{"formula": "Tl3La2SbS6", "sg": "C2/m", "xc": "ML-r2SCAN+rVV10", "energy of cohesion [eV per atom]": 4.3}